Estimates, from a fitted model

Columns: ML-estimated fusion temperature [K]; ML-estimated bulk modulus B [GPa]; ML-estimated thermal conductivity κ [W/(m K)]; ML-estimated Young's modulus [GPa]; ML-estimated volume per atom [Å³]
BaHg2: 923 30 9 34.9 30.5
Sm2CCl2: 1474 40 3.2 55 23.4
Mn3SnO4: 1475 90 3.2 98 13.22
SrZn: 889 26 30 30.6 31.7
ZrSn2Br12: 458 10 0.58 14.3 35.3
Li10In3: 725 24 38 30.0 18.55
Sb2Cu: 763 71 26 85 22.9
YbMn13: 1497 110 4.3 171 13.57
PdCl4: 386 16 3.3 20.5 24.2
rhombohedral HoGaSe3 [R-3c, rhombohedral]: 1305 54 1.1 64 25.1
Rb3TbRhI3Cl6: 859 16 0.45 20.9 32.8
YIO4: 1347 90 1.9 96 14.23
Mg4Rh3: 1269 100 56 127 16.42
Ni2Ir: 1794 250 64 299 12.08
KSrBr3: 920 18 0.9 22.3 35.3
BaBe3S4: 1844 70 3.8 106 18.22
hexagonal SbFe2 [P6_3/mmc, hexagonal]: 1205 100 7.0 87 15.17
Sm1.98Fe0.02O3: 2511 150 3.4 150 15.53
CH4N2Se: 449 8 2.3 10.1 12.03
NdGaNi: 1269 80 8 78 19.35
V0.1Nb0.9C0.87: 3086 280 29 446 11.43
La3Si7: 1688 80 24 112 21.0
HoCr6Sn6 [P6/mmm]: 1360 90 3.2 131 18.31
Tl3GeF7: 701 29 0.62 28.9 18.11
CeV2: 1264 74 10 50 19.51
CaAlSe3: 1190 37 1.2 46.5 25.8
Mn2Ag12Sn3Te11: 881 39 0.30 32.5 26.0
LiCa: 642 15 90 13.4 32.9
GdCd2: 1284 55 16 69 24.4
Ga1.2Fe0.8O3: 1749 200 7.9 225 10.36
monoclinic Sr2Li2ZrO5 [C2/m, monoclinic]: 2092 100 2.7 152 13.09
Ga2Lu: 1547 80 21 130 19.67